# Estimates from a network trained on simulations for materials that may not exist (not simulated directly)

KNaY2Zr2O8 [P-421m], at a temperature of 300 K | ML-DFT (r2SCAN) | κL (isotopically pure) 3.9 W/(m K)
Li4GaAl3O8 [R-3m], at a temperature of 300 K | ML-DFT (r2SCAN) | κL (isotopically pure) 13.0 W/(m K)
NaCdBSe3 [P-1], at a temperature of 300 K | ML-r2SCAN+rVV10 | κL (isotopically pure) 0.64 W/(m K)
Sr3MgMnO6 [R-3c], at a temperature of 300 K | ML-r2SCAN+U | κL (isotopically pure) 6.7 W/(m K)
Zn5Cd2Ir2Se10 [C2/c], at a temperature of 300 K | ML-r2SCAN+rVV10 | κL (isotopically pure) 3.23 W/(m K)
FePt3O6 [Cmmm], at a temperature of 300 K | ML-r2SCAN+U | κL (isotopically pure) 30.5 W/(m K)
CoAsS [Pca21], temperature: 300 | ML-r2SCAN+rVV10 | mean κ_lat at room temperature with no phonon–isotope scattering (r2SCAN phonon BTE) 31.9 W/(m K)
Bi2AlAsSe3 [Cm], at a temperature of 300 K | ML-r2SCAN+rVV10 | κL (isotopically pure) 1.76 W/(m K)
TmScRh2Te2 [P-4m2], temperature: 300 | ML-r2SCAN+rVV10 | mean κ_lat at room temperature with no phonon–isotope scattering (r2SCAN phonon BTE) 7.8 W/(m K)
Li2Sn3Te3O2 [P3m1] | ML-r2SCAN+rVV10 | mean κ_lat at room temperature with no phonon–isotope scattering (r2SCAN phonon BTE) 1.69 W/(m K)
CuIrGa2O4 [P-6m2], at a temperature of 300 K | ML-DFT (r2SCAN) | κL (isotopically pure) 34 W/(m K)
Al2Ta6O11 [P3212], temperature: 300 | ML-DFT (r2SCAN) | mean κ_lat at room temperature with no phonon–isotope scattering (r2SCAN phonon BTE) 21.7 W/(m K)
Ag2CdGeS4 [Pna21], at a temperature of 300 K | ML-r2SCAN+rVV10 | κL (isotopically pure) 0.47 W/(m K)
BeAlSiSe4(SeH) [P21/c], at a temperature of 300 K | ML-DFT (r2SCAN) | κL (isotopically pure) 3.4 W/(m K)
AgYTeSe [I212121], temperature: 300 | ML-DFT (r2SCAN) | mean κ_lat at room temperature with no phonon–isotope scattering (r2SCAN phonon BTE) 0.69 W/(m K)
Rb3NaS2 [P21/m], temperature: 300 | ML-r2SCAN+rVV10 | mean κ_lat at room temperature with no phonon–isotope scattering (r2SCAN phonon BTE) 0.90 W/(m K)
LiSiAlO4 [I-4], at a temperature of 300 K | ML-DFT (r2SCAN) | κL (isotopically pure) 17.0 W/(m K)
Cs6Ba5Zr3Al2Se17 [P21], temperature: 300 | ML-r2SCAN+rVV10 | mean κ_lat at room temperature with no phonon–isotope scattering (r2SCAN phonon BTE) 0.321 W/(m K)
Rb6Ge2O7 [P21/c], at a temperature of 300 K | ML-DFT (r2SCAN) | κL (isotopically pure) 0.65 W/(m K)
LiZrO(PO4) [Pnma], at 300 K | ML-DFT (r2SCAN) | κL (isotopically pure) 3.19 W/(m K)
Be4Pd2Se5S [P-4m2], at a temperature of 300 K | ML-r2SCAN+rVV10 | κL (isotopically pure) 27.1 W/(m K)
BaZrSeS2 [P4/mbm], at a temperature of 300 K | ML-r2SCAN+rVV10 | κL (isotopically pure) 1.93 W/(m K)
Ho2Si2O7 [C2/m] | ML-DFT (r2SCAN) | mean κ_lat at room temperature with no phonon–isotope scattering (r2SCAN phonon BTE) 8.4 W/(m K)
SrAgF4 [C2/m], at 300 K | ML-DFT (r2SCAN) | κL (isotopically pure) 3.20 W/(m K)
MgMnVF6 [P42nm], at 300 K | ML-r2SCAN+U | κL (isotopically pure) 7.9 W/(m K)
Ba2H3Br [P-3m1], temperature: 300 | ML-DFT (r2SCAN) | mean κ_lat at room temperature with no phonon–isotope scattering (r2SCAN phonon BTE) 2.42 W/(m K)
BiIn7V8O28 [C2], at a temperature of 300 K | ML-DFT (r2SCAN) | κL (isotopically pure) 1.87 W/(m K)
ZnCr3In2O13 [P21], at a temperature of 300 K | ML-r2SCAN+U | κL (isotopically pure) 1.26 W/(m K)
BaNd2Ir2H12Te [P21/c], temperature: 300 | ML-DFT (r2SCAN) | mean κ_lat at room temperature with no phonon–isotope scattering (r2SCAN phonon BTE) 2.48 W/(m K)
ScAsO4 [I-4], temperature: 300 | ML-DFT (r2SCAN) | mean κ_lat at room temperature with no phonon–isotope scattering (r2SCAN phonon BTE) 3.04 W/(m K)
Sr4P2O [P21/m] | ML-r2SCAN+rVV10 | mean κ_lat at room temperature with no phonon–isotope scattering (r2SCAN phonon BTE) 1.68 W/(m K)
GeBAsO6 [Cc], at a temperature of 300 K | ML-DFT (r2SCAN) | κL (isotopically pure) 8.2 W/(m K)